Estimated by a model fitted to DFT

Formula & Symmetry & System & Functional & Result \\
\hline
HfO2 & Pca21 & Te on O's site next to interstitial Na & ML-HSE06 & binding energy E_b (Te_O^2- + Na_i^1- → (Te_O–Na_i)^3-, isolated defects minus complex) 0.66 eV \\
monoclinic Ga2O3 & - & Ag-Co pair (Ag_Ga–Co_i) & ML-estimated HSE06 & binding energy E_b (Ag_Ga^0 + Co_i^2+ → (Ag_Ga–Co_i)^2+, isolated defects minus complex) 0.58 eV \\
4H-CSi & - & S-Se pair (S_C–Se_C) & ML-predicted HSE06 & binding energy E_b (neutral pair from neutral constituents, isolated defects minus complex) 0.22 eV \\
h-BN & P63/mmc & In on B's site next to interstitial Cu & ML-predicted HSE06 & binding energy E_b (Fermi energy at mid-gap, isolated defects minus complex) 0.74 eV \\
tungstenite (S2W) & P63/mmc & Si-Ta pair (Si_W–Ta_W) & ML-predicted HSE06 & binding energy E_b (neutral pair from neutral constituents, isolated defects minus complex) -0.01 eV \\
Ge & - & Ga-Zn pair (Ga_Ge–Zn_Ge) & estimated HSE06 & binding energy E_b (Ga_Ge^1- + Zn_Ge^2- + h⁺ → (Ga_Ge–Zn_Ge)^2-, isolated defects minus complex) -0.38 eV \\
beta-Si3N4 & P63/m & C on Si's site next to Mn on Si's site & surrogate HSE06 & binding energy E_b (Fermi energy at the valence band edge, isolated defects minus complex) 0.24 eV \\
anatase O2Ti & I41/amd & Mg-Sn pair (Mg_Ti–Sn_Ti) & surrogate HSE06 & binding energy E_b (Mg_Ti^0 + Sn_Ti^0 → (Mg_Ti–Sn_Ti)^0, isolated defects minus complex) 0.15 eV \\
C & Fd-3m & Bi-Si pair (Bi_C–Si_C) & estimated HSE06 & binding energy E_b (Fermi energy at mid-gap, isolated defects minus complex) -1.71 eV \\
wurtzite BeO & - & Cu-In pair (Cu_Be–In_Be) & ML-estimated HSE06 & binding energy E_b (neutral pair from neutral constituents, isolated defects minus complex) 4.52 eV \\
CdTe & - & As-Ni pair (As_Te–Ni_i) & ML-HSE06 & binding energy E_b (As_Te^1- + Ni_i^0 → (As_Te–Ni_i)^1-, isolated defects minus complex) 0.31 eV \\
cuprite Cu2O & - & Ga-Ge pair (Ga_Cu–Ge_Cu) & surrogate HSE06 & binding energy E_b (Ga_Cu^0 + Ge_Cu^1- → (Ga_Cu–Ge_Cu)^1-, isolated defects minus complex) 0.1 eV \\
wurtzite GaN & P63mc & Si on Ga's site next to Zr on Ga's site & surrogate HSE06 & binding energy E_b (Fermi energy at mid-gap, isolated defects minus complex) -0.38 eV \\
ceria (CeO2) & Fm-3m & Na-Na pair (Na_Ce–Na_Ce) & estimated HSE06 & binding energy E_b (Na_Ce^2- + Na_Ce^1- → (Na_Ce–Na_Ce)^3-, isolated defects minus complex) 0.74 eV \\
InGaZnO4 & P2/m & La on Zn's site next to Ti on In's site, an ordered alloy & ML-estimated HSE06 & binding energy E_b (Fermi energy at the conduction band edge, isolated defects minus complex) -0.09 eV \\
θ-Al2O3 & - & Ca-Mg pair (Ca_Al–Mg_Al) & surrogate HSE06 & binding energy E_b (Ca_Al^1+ + Mg_Al^0 → (Ca_Al–Mg_Al)^1+, isolated defects minus complex) 0.66 eV \\
ordered Hf0.5Zr0.5O2 & Pc & Se-Li pair (Se_O–Li_i), chemically ordered alloy & surrogate HSE06 & binding energy E_b (Se_O^0 + Li_i^1- → (Se_O–Li_i)^1-, isolated defects minus complex) 0.52 eV \\
wurtzite ZnO & P63mc & Al on Zn's site next to Sr on Zn's site & estimated HSE06 & binding energy E_b (Al_Zn^1+ + Sr_Zn^0 → (Al_Zn–Sr_Zn)^1+, isolated defects minus complex) 0.07 eV \\
rutile SnO2 & P42/mnm & Hf on Sn's site next to W on Sn's site & ML-estimated HSE06 & binding energy E_b (Hf_Sn^0 + W_Sn^0 → (Hf_Sn–W_Sn)^0, isolated defects minus complex) 0.14 eV \\
baddeleyite (O2Zr) & - & Te-H pair (Te_O–H_i) & ML-HSE06 & binding energy E_b (Te_O^0 + H_i^1- → (Te_O–H_i)^1-, isolated defects minus complex) 0.47 eV \\
alpha-quartz SiO2 & P3221 & C on O's site next to Cu on Si's site & ML-predicted HSE06 & binding energy E_b (C_O^0 + Cu_Si^1- → (C_O–Cu_Si)^1-, isolated defects minus complex) 4.58 eV \\
AsGa & - & Ca-Sc pair (Ca_Ga–Sc_Ga) & surrogate HSE06 & binding energy E_b (Ca_Ga^1- + Sc_Ga^0 → (Ca_Ga–Sc_Ga)^1-, isolated defects minus complex) -0.03 eV \\
InP & - & vacancy-C pair (V_In–C_i) & surrogate HSE06 & binding energy E_b (V_In^1- + C_i^1+ → (V_In–C_i)^0, isolated defects minus complex) 3.22 eV \\
SeZn & - & vacancy-Na pair (V_Zn–Na_i) & ML-estimated HSE06 & binding energy E_b (V_Zn^2- + Na_i^1+ → (V_Zn–Na_i)^1-, isolated defects minus complex) 1.33 eV \\